# Values estimated by a neural network (not calculations)

ML-r2SCAN meta-GGA predicts that a Mn₁₃Hf₂(01-1) slab (space group P-1, #2) has a WF of 3.86 eV.